ML-r²SCAN gives a-Al$_{0.61}$Nb$_{0.17}$Zr$_{0.15}$In$_{0.07}$O$_{1.745}$ (remark: a learned potential made the glass) an ε(0) of 14.

ML-r2SCAN with hybrid band edges gives the 1L-WSe$_{2}$–a-Ho$_{0.8}$Ta$_{0.2}$O$_{1.7}$ interface (remark: a learned potential made the glass; this method failed a lab check; 4f levels left out) an electron barrier height of 2.4 eV.